Task: estimate the ML-r2SCAN+rVV10 result for Ga₂Se₂Te₂Zn (space group C2).
Answer: CBM effective mass 0.197 m_e

Q: What does ML-r2SCAN+rVV10 give for HfN₄RbRe (space group R3̄m)?
A: The CBM effective mass is 1.08 m_e.

Q: What does ML-r2SCAN+U give for Al₃Cr₂O₁₂Y₃ (space group P2₁/c)?
A: The CBM effective mass is 6.6 m_e.

Task: estimate the ML-r2SCAN result for NiO₆Tm₃ (space group P1̄).
Answer: CBM effective mass 3.9 m_e

Task: estimate the ML-r2SCAN+rVV10 result for Na4HfNbCu2Se8 (space group P-1).
Answer: CBM effective mass 2.10 m_e

Q: What does ML-r2SCAN give for C₁₆H₁₂N₄O₄Zn (space group C2/c)?
A: The CBM effective mass is 8.1 m_e.

Q: What does ML-HSE06 with spin-orbit coupling where it matters, over all directions give for Cd₃Gd₄O₄P₄Zn (space group Pm)?
A: The CBM effective mass is 0.56 m_e.

Task: estimate the ML-r2SCAN result for Ba₇Nb₁₆O₄₈Sn (space group Fmm2).
Answer: CBM effective mass 2.03 m_e

Q: What does ML-r2SCAN give for Ba2(AsO4)F (space group Pnnm)?
A: The CBM effective mass is 0.50 m_e.

Task: estimate the ML-r2SCAN+U result for FeO₁₂Se₄SnTl (space group P1).
Answer: CBM effective mass 21.8 m_e

Q: What does ML-HSE06 with spin-orbit coupling where it matters, over all directions give for BeN₄Si₂Zn (space group Pc)?
A: The CBM effective mass is 0.40 m_e.

Q: What does ML-r2SCAN+rVV10 give for I₄K₂Te (space group I4/m)?
A: The CBM effective mass is 0.88 m_e.

Q: What does ML-r2SCAN give for AcO₆TeY (space group P312)?
A: The CBM effective mass is 0.57 m_e.

Task: estimate the ML-r2SCAN result for C₃Ca₃FeN₃ (space group P1̄).
Answer: CBM effective mass 2.00 m_e

Task: estimate the ML-r2SCAN+U result for FMgO (space group C2).
Answer: CBM effective mass 2.06 m_e

Q: What does ML-r2SCAN+U give for B₂CoO₉Y₃ (space group P3̄m1)?
A: The CBM effective mass is 2.17 m_e.

Q: What does ML-r2SCAN give for F₂₂In₂Li₅Rb₂Y₃ (space group P1̄)?
A: The CBM effective mass is 0.82 m_e.

Q: What does ML-r2SCAN+U give for Zn6NiCoO8 (space group P4/mmm)?
A: The CBM effective mass is 0.272 m_e.

Q: What does ML-r2SCAN+rVV10 give for TaP4S5H5 (space group P-1)?
A: The CBM effective mass is 2.65 m_e.

Task: estimate the ML-r2SCAN result for CaCr₃S₅Sn (space group P6₃/m).
Answer: CBM effective mass 1.43 m_e

Q: What does ML-r2SCAN give for O₁₆Sn₇Ti (space group C2)?
A: The CBM effective mass is 0.30 m_e.

Q: What does ML-r2SCAN+rVV10 give for Rb2TlInCl6 (space group Fm-3m)?
A: The CBM effective mass is 0.47 m_e.

Task: estimate the ML-r2SCAN+rVV10 result for C₁₅H₁₇AuClN₅ (space group P1̄).
Answer: CBM effective mass 4.8 m_e

Task: estimate the ML-r2SCAN result for Hf6Zr4Fe5Pd3Rh2Se10 (space group P-1).
Answer: CBM effective mass 2.03 m_e